In place of calculations or measurements, all entries below give a machine-learned model's estimate of what the named method would yield. Some random noise has been added.

Our surrogate r2SCAN estimate of the interface segregation energy for an extra Na atom between lattice sites at the SiGe(001) face beneath a layer of Cr (bcc) (remark: an idealized interface) is -1.6 eV.
With surrogate HSE06, the pair binding energy (neutral charge states, negative if unbound) for anatase TiO2 containing C substituting for O and an extra O atom between lattice sites as nearest neighbours is 3.1 eV.
The surrogate HSE06 binding energy (neutral pair relative to its separate neutral parts, positive if bound) for substitutional S on the O site and Br occupying one O site on neighbouring sites in rutile SnO2 is -0.1 eV.
The neutral-state binding energy obtained with surrogate HSE06 for the first-neighbour pair formed by a single Re atom replacing B and substitutional P on the B site in BN (P63/mmc) is 2.34 eV.
Modelling SiGe, ordered as zinc blende (the real alloy is random) containing substitutional Sr on the Si site and vanadium substituting for Ge as nearest neighbours with surrogate HSE06, one finds that the pair binding energy (energy of the isolated neutral defects minus that of the neutral pair) is 2.93 eV.
